Surrogate-model predictions

## hexagonal MoSe2(0001) with an orthorhombic NiSi(111) overlayer
estimated r²SCAN+rVV10 results
remark: this method failed a lab check: work of separation
interfacial work of separation: 1.1 J/m²

## trigonal Li2CeP2(0001) with a tetragonal CaCrO4(101) overlayer
estimated r²SCAN+rVV10 results
interfacial work of separation: 1 J/m²

## cubic ScPtSb(110) with a hexagonal MoP(10-10) overlayer
estimated r²SCAN+rVV10 results
remark: this method failed a lab check: work of separation
interfacial work of separation: 1.9 J/m²

## cubic CaTe(100) with a cubic YNi2(100) overlayer
estimated r²SCAN+rVV10 results
remark: this method failed a lab check: work of separation
interfacial work of separation: 1.1 J/m²

## GaSe(0001) [P6_3/mmc] with a cubic PbS(111) overlayer
estimated r²SCAN+rVV10 results
interfacial work of separation: 0.2 J/m²

## orthorhombic Cu2CdSiSe4(110) with a trigonal HfS2(0001) overlayer
estimated r²SCAN+rVV10 results
interfacial work of separation: 0.2 J/m²

## cubic Al(100) with a cubic Ra(110) overlayer
estimated r²SCAN+rVV10 results
interfacial work of separation: 1.3 J/m²

## cubic GaAs(110) with a tetragonal ZrH2(112) overlayer
estimated r²SCAN+rVV10 results
remark: this method failed a lab check: work of separation
interfacial work of separation: 1.5 J/m²